# Predictions of a model fitted to DFT for possibly hypothetical materials (not first-principles results)

Formula; Symmetry; Case; Functional; Remark; Result
rhombohedral Rb2AtCl; #166; -; ML-r2SCAN+rVV10; -; mh (∥ ab) 1.81 m_0
hexagonal carbon (0001)/iron platinum (001) stack, lattice match 2; -; -; ML-r2SCAN+rVV10; -; work function difference (film minus the substrate) -0.24 eV
Cmce BaB2Se6(001) on P63/mmc MoS2(0001); -; -; ML-r2SCAN+rVV10; -; interface dipole -0.04 eV
hexagonal Be2ZnSe3; #186; Se self-interstitial (Se_{i}); ML-r2SCAN+rVV10 with HSE06 band edges; further charges may be stable; transition level ε(+/0) measured down from the CBM 3.08 eV
hexagonal K3Sr3GaP4; #186; at 300 K; ML-r2SCAN+rVV10; -; cutoff frequency for 50% of the phonon heat transport 34.6 cm^-1
monoclinic Mg2PtBr6; #12; -; ML-r2SCAN+U+rVV10 shifted to the HSE06 gap; -; Δn (long-wavelength limit) 0.126
monoclinic BaPu2Ga2O7; #5; -; ML-DFT-r2SCAN; -; k²_max (thickness-shear mode) 1.7 %
rhombohedral AcTa9Ga8Cu2; #160; -; ML-DFT-r2SCAN; -; imaginary part of the interband dielectric function at 1.5 eV 27.3